However they are worded, all statements below give machine-learned estimates of the named method's results, not calculations or measurements. Some random noise has been added.

The surrogate r²SCAN relaxed separation work for the Re(0001)/rock salt-structured MgO(110) boundary decorated with 0.23 ML of C (remark: not checked against measurements) is 1.6 J/m².
The E_bind (neutral pair from neutral constituents, isolated defects minus complex) that surrogate HSE06 assigns to a Sc interstitial adjacent to a Pd interstitial in hexagonal lanthanum oxide is 1.3 eV.
Going by surrogate HSE06, the binding energy (positive if they attract) (between neutral defects) for the (Ta_Si–S_i) defect complex in zinc-blende SiGe (F-43m, no. 216, long-range-ordered alloy) should be 2.5 eV.
If surrogate r²SCAN is used for an interface between a-Al0.8Y0.2O1.5 and Ge(001) containing interstitial Mn (remark: an idealized interface; a learned potential made the glass), the resulting interfacial segregation energy (energy at the preferred interface site, taking the semiconductor interior as zero) is -1.1 eV.
Our surrogate HSE06 estimate of the neutral-interstitial binding energy for the complex formed when the W interstitial joins the dopant-decorated vacancy S4V in diamond cubic Si (Fd-3m) is 0.52 eV.
For a system consisting of substitutional bromine on the germanium site adjacent to boron in an interstitial position in zinc-blende Si₀.₅Ge₀.₅ (F-43m, no. 216, an ordered alloy), the surrogate HSE06 binding energy for neutral pair from neutral constituents (positive = bound) is 3.9 eV.
As for Sn(100) deposited over 8.6e14 Cl atoms per square centimetre on TaN(110) (rock salt type) (remark: not checked against measurements), the film-substrate work of separation (including relaxation, with the impurity remaining on the surface where it is more stable) with surrogate r²SCAN comes out at 0.36 J/m².
We report the surrogate HSE06 pair binding energy (neutral defects, isolated defects minus complex) for an interstitial Ag atom paired with a B-on-Y substitution in C-type Y2O3 as 2.7 eV.
Next is Ag(111) bonded to ζ-Fe2N-structured W2C(101) with O at an areal density of 2.4 nm^-2 in between (remark: this method has passed no lab check, and failed one on pairs that react), where surrogate r2SCAN+rVV10 puts the film-substrate work of separation (including relaxation, with the impurity remaining on the surface where it is more stable) at about 1.4 J/m².
In the case of Ca on Ge's site next to Re on Ge's site in diamond-cubic Ge (Fd-3m), the pair binding energy (neutral defects, positive = bound) from surrogate HSE06 is 1.3 eV.
When Ca on Zn's site next to interstitial W in zinc-blende ZnSe (F-43m) is treated with surrogate HSE06, the binding energy E_b (positive means attraction) for neutral defects is about 0.5 eV.
System: TiSi2(010) (C54 type) coated with Sn(100), with 10.7 atoms/nm² of Zr at the boundary (remark: this method has passed no lab check, and failed one on pairs that react); functional: surrogate r2SCAN+rVV10; relaxed separation work (lower of the values for leaving the impurity on the film or on the substrate): 2.8 J/m².
System: Mn on Si's site next to S on Si's site in diamond cubic Si (Fd-3m); functional: surrogate HSE06; pair binding energy (positive = bound) for neutral defects: 2.39 eV.
Result for an extra C atom between lattice sites trapped by a single ZnV defect in diamond cubic silicon, surrogate HSE06 level, neutral-interstitial binding energy: 5.20 eV.
The predicted interstitial trapping energy for the dopant-decorated vacancy As3V in diamond-cubic Ge (Fd-3m) with an extra Cl atom between lattice sites attached (remark: all defects neutral), using surrogate HSE06, is 2.6 eV.
Based on surrogate HSE06, the association energy (neutral defects, energy cost of separating the pair) for interstitial Mn next to interstitial Zn in zinc-blende CdTe (F-43m) is estimated at 1.78 eV.
Checked the surrogate HSE06 vacancy-dopant cluster binding energy (amount by which the neutral cluster lies below all its isolated neutral parts) for the vacancy-dopant cluster As3PV in diamond cubic elemental silicon (Fd3̄m) and got 6.9 eV.
For a system consisting of TiO2(110) (rutile type) covered first with Al at an areal density of 10.5 nm^-2 and then with Ga(010) (remark: not checked against measurements), the surrogate r²SCAN impurity-modified work of separation is 1.4 J/m².
